Estimates for ideal, clean interfaces

formula & theory & remark & ideal work of separation [J/m2] \\
\hline
orthorhombic Mo2C(101) on orthorhombic CsCuO(010) & ML-estimated r²SCAN+rVV10 & this method failed a lab check: work of separation & 1.28 \\